Neural-network predictions for known or invented materials.

| formula | symmetry | system | theory | result |
|---|---|---|---|---|
| Mg4Sn3Pb3Se13 | P21/m | - | ML-r²SCAN+rVV10 and r²SCAN | electron polaron mass 0.60 m_e |
| Ni3Zn3Ga | Cmmm | - | ML-r²SCAN | interband ε2 (2 eV) 11.0 |
| Sc2Pd4GaRu | P-3m1 | - | ML-r²SCAN | Young's modulus 125 GPa |
| Mg4SnS5 | I4 | - | ML-r²SCAN+rVV10 | elastic constant (C13) 39 GPa |
| Au3SiS4 | P-4m2 | - | ML-r²SCAN+rVV10 | magnetic moment 0.001 μB/atom |
| NbVCo | Imma | - | ML-r²SCAN | plasmonic quality −ε1/ε2 at 633 nm 0.04 |
| Mg2Sc2ZnPt3 | I41/amd | - | ML-r²SCAN | interband ε2 (5 eV) 9.5 |
| NaCrSb2O7 | C2 | - | ML-r²SCAN+U | distance to the next conduction band of its spin 1.08 eV |
| Li2Fe4B5 | Fmmm | - | ML-r²SCAN | elastic constant (C11) 313 GPa |
| Y15MgSi6NiB | P4/nmm | - | ML-r²SCAN | states at the Fermi level 0.557 per eV per atom |
| YRh2GaSn | I4mm | - | ML-r²SCAN | reflectance (633 nm) 53.0 % |
| Ca4Ga3Sn9Au8 | C2/m | - | ML-r²SCAN | reflectance (650 nm) 64.7 % |
| BiTeAs4Cl9 | P63/mmc | - | ML-r²SCAN+rVV10 | hole mass (in the ab plane) 3.9 m_e |
| Er7Hf7TaSb7As2 | C2/c | - | ML-r²SCAN | Poisson ratio 0.265 |
| Sc2TeSeI2 | Pm | - | ML-r²SCAN+rVV10 | electron density of states mass 2.43 m_e |
| HfZrSn2O6 | Imm2 | - | ML-r²SCAN+rVV10 | universal anisotropy index 1.54 |
| Pt2GaNi8 | C2/m | - | ML-r²SCAN | interband ε2 (1 eV) 52.2 |
| ScBiTe3 | Pnma | - | ML-r²SCAN | magnetic moment 0.000 μB/atom |
| Sr6ZrAg3SnIr6 | P6/mmm | - | ML-r²SCAN | absorption of a small sphere in water (400 to 700 nm) 17.1 μm²/μm³ |
| Fe5Rh4Al | Amm2 | - | ML-r²SCAN | resistivity times mean free path along best axis 12.8 ×10⁻¹⁶ Ω m² |
| CuSn2Bi3 | P3m1 | - | ML-r²SCAN+rVV10 | interband ε2 (3 eV) 10.9 |
| iridium oxide (101) (rutile type)–titanium nitride (001) interface | - | - | ML-r²SCAN+rVV10 | spacing 1.71 Å |
| CaSrZr2O6 | I-42m | - | ML-r²SCAN shifted to the HSE06 gap | birefringence at long wavelengths 0.0114 |
| Zr2O(PO4)2 | P-1 | at 300 K | ML-r²SCAN | lattice thermal diffusivity 1.33 mm²/s |